Predictions of a model fitted to DFT for known or invented materials

When iron gadolinium telluride (FeGd<sub>4</sub>Te<sub>7</sub>) (P-3m1, #164) is calculated with ML-r2SCAN+rVV10 and r2SCAN, the strongest infrared line is 111 cm-1.

We ran ML-DFT (r2SCAN) on Zn<sub>4</sub>W<sub>3</sub>Au intermetallic (P4/mmm, #123) and found that its absorption of a small sphere in water (700 to 1350 nm) is 4.08 μm²/μm³.

When IKNO<sub>3</sub>Y (P-6c2, #188) is calculated with ML-r2SCAN+U, the highest longitudinal phonon frequency at gamma is 1535 cm-1.

When titanium rhenium carbide (TiReC<sub>2</sub>) (P6<sub>3</sub>/mmc, #194) is calculated with ML-DFT (r2SCAN), the reflectance (650 nm) is 47.7 %.

We ran ML-r2SCAN+rVV10 on ordered Ca<sub>0.5</sub>Sr<sub>0.5</sub>Br<sub>2</sub> (R-3m, #166) and found that its electron mass (along c) is 0.85 m_e.

When Ag<sub>3</sub>Gd<sub>2</sub>La<sub>6</sub>MgTa<sub>4</sub> (Pmm2, #25) is calculated with ML-DFT (r2SCAN), the volume is 27.6 Å³/atom.

When Mn<sub>3</sub>WRh<sub>2</sub> intermetallic (Cmmm, #65) is calculated with ML-DFT (r2SCAN), the interband ε2 (2 eV) is 33.5.

When Y3CSe2 (Fddd) is calculated with ML-r2SCAN+rVV10, the density is 5.66 g/cm³.

We ran ML-r2SCAN+U on zinc indium oxide (Zn<sub>3</sub>InO<sub>8</sub>) (P2<sub>1</sub>, #4) and found that its elastic constant (C12) is 110 GPa.

We ran ML-DFT (r2SCAN) on Ca<sub>2</sub>Ge<sub>2</sub>O<sub>10</sub>SnTi (P-1, #2) and found that its hole polaron binding is 387 meV.

When InTi<sub>2</sub> intermetallic (P-62m, #189) is calculated with ML-DFT (r2SCAN), the resistivity times mean free path along worst axis is 57 ×10⁻¹⁶ Ω m².

We ran ML-DFT (r2SCAN) on sodium strontium ruthenium oxide (NaSr<sub>3</sub>RuO<sub>6</sub>) (R-3c, #167) and found that its Debye temperature of the mean phonon frequency is 562 K.

When Co<sub>3</sub>CuAl<sub>4</sub> intermetallic (P4/mmm, #123) is calculated with ML-DFT (r2SCAN), the Young's modulus is 271 GPa.

When the interface of GaAs<sub>1−x</sub>Sb<sub>x</sub> (x = 0.9375) with In<sub>0.6875</sub>Al<sub>0.0625</sub>Ga<sub>0.25</sub>As<sub>0.75</sub>Sb<sub>0.25</sub> (substrate: InAs(001)) is calculated with ML-HSE06+SOC, the predicted second layer's gap is 0.229 eV.

We ran ML-r2SCAN+rVV10 on BaLa4Sb5 (Immm) and found that its absorption of a small sphere in water (400 to 700 nm) is 12.8 μm²/μm³.

We ran ML-DFT (r2SCAN) on Y<sub>2</sub>CuAl<sub>3</sub> intermetallic (R-3m, #166) and found that its colour CIELAB (L*) is 78.1.